Estimated by a model fitted to DFT

Calculations on N at the O position adjacent to Lu at the Hf position in polar orthorhombic HfO2 (Pca21, orthorhombic) with surrogate HSE06 yield a binding energy E_b for (Lu_Hf–N_O)′ formed from Lu_Hf′ + N_O× (positive if bound) of -0.11 eV.